{"compound": "Cu3NbO5", "space_group": "P-1", "method": "ML-r2SCAN+U", "Young's modulus of elasticity [GPa]": 108}
{"compound": "Pd5Fe3", "space_group": "Cmmm", "method": "ML-DFT (r2SCAN)", "Young's modulus of elasticity [GPa]": 173}
{"compound": "SrCuZn30O32", "space_group": "P4/mmm", "method": "ML-r2SCAN+U", "Young's modulus of elasticity [GPa]": 179}
{"compound": "Ca2Fe2CAs2", "space_group": "C2/m", "method": "ML-DFT (r2SCAN)", "Young's modulus of elasticity [GPa]": 102}
{"compound": "SnNi2Se2", "space_group": "I4/mmm", "method": "ML-r2SCAN+rVV10", "Young's modulus of elasticity [GPa]": 70}
{"compound": "ZnNa2Si", "space_group": "P-3m1", "method": "ML-DFT (r2SCAN)", "Young's modulus of elasticity [GPa]": 47}
{"compound": "cubic double perovskite MnSr2TeO6", "method": "ML-DFT (r2SCAN)", "Young's modulus of elasticity [GPa]": 182}
{"compound": "BeZr2BN", "space_group": "P-6m2", "method": "ML-DFT (r2SCAN)", "Young's modulus of elasticity [GPa]": 408}